Estimated by a model fitted to DFT

Within ML-r2SCAN+rVV10, P63/mmc PtSb(10-10) on Im-3m Mo(100) is found to have a work of separation per unit area of 3.1 J m⁻².
Within ML-r2SCAN+rVV10, the hexagonal Nb2AlC(0001)/orthorhombic SrCaSn(100) interface (remark: this method failed a lab check: work of separation) is found to have a work of separation per unit area of 1.6 J m⁻².
the α-Ga(001)/rhombohedral Pt3Te4(0001) interface was studied in ML-r2SCAN+rVV10, where its work of separation per unit area equals 0.7 J m⁻².
the Ca(001)–α-cristobalite-structured SiO2(111) interface was studied in ML-r2SCAN+rVV10 (remark: this method failed a lab check: a work of adhesion's change between two substrates), where its interface separation energy equals 1.5 J m⁻².
the trigonal Ni2In3(01-11)/cubic RuAl(100) interface was studied in ML-r2SCAN+rVV10, where its work of separation per unit area equals 4.2 J m⁻².
the tetragonal CuAl2(110)/SnSe(100) (Pnma) interface was studied in ML-r2SCAN+rVV10 (remark: this method failed a lab check: work of separation), where its work of separation per unit area equals 1 J m⁻².
Within ML-r2SCAN+rVV10, the hexagonal BaAg5(10-10)/hexagonal Mg(10-11) interface is found to have a work of separation per unit area of 1.7 J m⁻².
Within ML-r2SCAN+rVV10, the hexagonal Ti5Si3(0001)/hexagonal Ho(0001) interface is found to have a work of separation per unit area of 3.1 J m⁻².